A fitted model's guesses for real and hypothetical materials (not calculations).

[ML-DD-RSH-CAM] CdAl2Te4 in I-4, tetragonal, point defect Li(Cd) (remark: further charges may be stable): transition level above valence band (0/-1) = 0.25 eV
[ML-r²SCAN] Cd3Ti/a-Al2O3, with 2 O/nm² at the interface (remark: a learned potential made the glass; this method failed a lab check): effective work function = 3.99 eV
[ML-r²SCAN] Ni5Pt4(001) in I4/mmm, tetragonal: work function = 5.08 eV
[ML-r2SCAN+rVV10] Si2Sn5Pb3O13(010) in P2_1/c, monoclinic, from the bulk band edges: ionization energy = 5.28 eV
[ML-r²SCAN] TiV2Ga in Ama2, (010) surface: surface energy = 2.06 J/m2
[ML-r²SCAN] sodium hydrogen selenate (NaHSeO4) in P2_1/c, monoclinic: mean electron mass = 0.63 m_e
[ML-r²SCAN] InGaS(0001) in P3m1, trigonal: surface energy = 0.26 J/m2
[ML-r2SCAN+U and HSE06] cesium osmiamate (CsOsO3N) in Pnma, orthorhombic: static permittivity = 5.19
[ML-r2SCAN+rVV10] Tl4PbCl6 in R-3c, Tl and Pb on each other's sites, charge: 0: energy to exchange two nearby atoms = 0.44 eV
[ML-HSE06+SOC] InSb0.0625As0.9375–GaSb0.4375As0.5625 heterointerface grown on In0.875Al0.125As(001) (remark: this method failed a lab check): hole barrier from the first layer into the second = -0.29 eV
[ML-r2SCAN on a learned potential's paths] CdAl4P4Se in R3m, rhombohedral, cadmium interstitial migration, ion charge: 2, path: the easiest: migration barrier = 0.43 eV
[ML-r²SCAN] amorphous SiO2/HfO2 with an oxide layer of 75% La and 25% Te (remark: a learned potential made the glass; this method failed a lab check; the HfO2 is largely crystalline): threshold shift = -0.617 V